Surrogate-model predictions

## wurtzite AlN (P63mc), As on N's site next to Sc on Al's site
estimated HSE results
remark: shallow levels aren't counted
ε(+3/+4) − E_v: 0.08 eV

## monoclinic HfO₂ (P2₁/c), Lu–Fe complex (Lu(Hf)–Feᵢ)
estimated HSE results
remark: shallow levels aren't counted
ε(+1/+2) − E_v: 2.1 eV

## 4H-SiC, Te–C complex (Te(Si)–Cᵢ)
surrogate HSE results
remark: shallow levels aren't counted
ε(0/+1) − E_v: 1.05 eV

## hafnium zirconium oxide (HfZrO₄) (Pc), W–N complex (W(Zr)–Nᵢ), chemically ordered alloy
surrogate HSE results
remark: shallow levels aren't counted
ε(-5/-4) − E_v: 5.5 eV

## baddeleyite (ZrO₂), In–Na complex (In(Zr)–Naᵢ)
surrogate HSE results
remark: shallow levels aren't counted
ε(0/+1) − E_v: 0.39 eV

## InGaZnO4 (P2/m), Y on Zn's site next to a vacancy of Ga, an ordered alloy
ML-estimated HSE results
remark: shallow levels aren't counted
ε(-1/+1) − E_v: 1.36 eV

## HfSiO₄ (I4₁/amd), S–Cl complex (S(O)–Clᵢ)
surrogate HSE results
remark: shallow levels aren't counted
ε(0/+1) − E_v: 3.6 eV

## cubic Y₂O₃, Li–Na complex (Liᵢ–Naᵢ)
ML-estimated HSE results
remark: shallow levels aren't counted
ε(0/+2) − E_v: 5.05 eV

## zinc-blende SiGe (F-43m), In on Si's site next to interstitial vanadium (V, which isn't a vacancy), an ordered alloy
estimated HSE results
remark: shallow levels aren't counted
ε(0/+1) − E_v: 0.58 eV

## CuAu-I ordered GaInAs₂, Nb–Mn complex (Nb(In)–Mnᵢ), chemically ordered alloy
ML-predicted HSE results
remark: shallow levels aren't counted
ε(0/+1) − E_v: 0.55 eV

## β-Si₃N₄, Ti–Ti complex (Ti(Si)–Ti(Si))
estimated HSE results
remark: shallow levels aren't counted
ε(-2/-1) − E_v: 4.19 eV

## 2H-WSe₂, Hf–Se complex (Hf(W)–Seᵢ)
ML-HSE results
remark: shallow levels aren't counted
ε(-2/-1) − E_v: 0.65 eV

## β-Ga₂O₃ (C2/m), C–Lu complex (C(O)–Lu(Ga))
ML-HSE results
remark: shallow levels aren't counted
ε(0/+1) − E_v: 2.66 eV

## sinoite (Si₂N₂O), K–Ta complex (K(Si)–Ta(Si))
ML-HSE results
remark: shallow levels aren't counted
ε(-2/-1) − E_v: 2.71 eV

## bixbyite In2O3 (Ia-3), Br on O's site next to interstitial Ni
surrogate HSE results
remark: shallow levels aren't counted
ε(+2/+3) − E_v: 1.74 eV

## cubic BAs (F-43m), vacancy of B next to interstitial Fe
ML-predicted HSE results
remark: shallow levels aren't counted
ε(0/+1) − E_v: 0.14 eV

## magnesium oxide (MgO), P–Sc complex (P(O)–Sc(Mg))
ML-estimated HSE results
remark: shallow levels aren't counted
ε(+1/+2) − E_v: 1.7 eV

## wurtzite BeO, Si–H complex (Si(O)–Hᵢ)
surrogate HSE results
remark: shallow levels aren't counted
ε(-3/-1) − E_v: 8.11 eV

## diamond (C), Si–C complex (Si(C)–Cᵢ)
ML-HSE results
remark: shallow levels aren't counted
ε(-2/-1) − E_v: 4.59 eV

## cubic Sc₂O₃, S–K complex (S(O)–Kᵢ)
ML-predicted HSE results
remark: shallow levels aren't counted
ε(-1/+1) − E_v: 5.41 eV

## rutile SnO₂ (P4₂/mnm), Sb–F complex (Sb(Sn)–Fᵢ)
estimated HSE results
remark: shallow levels aren't counted
ε(0/+1) − E_v: 0.52 eV

## sphalerite (ZnS), Al–Fe complex (Al(Zn)–Feᵢ)
ML-predicted HSE results
remark: shallow levels aren't counted
ε(+2/+3) − E_v: 0.34 eV

## α-quartz SiO2 (P3221), S on O's site next to interstitial Fe
estimated HSE results
remark: shallow levels aren't counted
ε(0/+1) − E_v: 4.27 eV

## diamond cubic Si (Fd-3m), Ag on Si's site next to Ag on Si's site
estimated HSE results
remark: shallow levels aren't counted
ε(-1/0) − E_v: 0.68 eV